Properties predicted by machine learning for materials that may not exist

With ML-r2SCAN+rVV10, we obtain for Sn (101) [I4$_{1}$/amd] covered by InN (11$\bar{2}$0) [P6$_{3}$mc] (remark: this method failed a lab check) a work of separation of 1.61 J/m².
Calculations on Ag$_{2}$BaSnS$_{4}$ (010) [I222] covered by Pt$_{2}$Si (101) [I4/mmm] with ML-r2SCAN+rVV10 (remark: this method failed a lab check) yield a work of separation of 1.00 J/m².
With ML-r2SCAN+rVV10, we obtain for NiSb (10$\bar{1}$0) [P6$_{3}$/mmc] covered by PrOCl (001) [P4/nmm] (remark: this method failed a lab check) a work of separation of 0.29 J/m².
Calculations on SnO$_{2}$ (110) [P4$_{2}$/mnm] covered by Cr$_{2}$AlC (0001) [P6$_{3}$/mmc] with ML-r2SCAN+rVV10 (remark: this method failed a lab check) yield a work of separation of 2.90 J/m².